Machine-learning estimates, not calculations

4H-SiC in P63mc, Be on Si's site next to interstitial N; ML-hybrid DFT (HSE06) (remark: shallow levels aren't counted); E_c − ε(0/-): 1.73 eV
h-boron nitride, complex formed by a scandium substitutional on boron and hydrogen in an interstitial position; ML-estimated hybrid DFT (HSE06) (remark: shallow levels aren't counted); ε(+/-) − E_v: 3.29 eV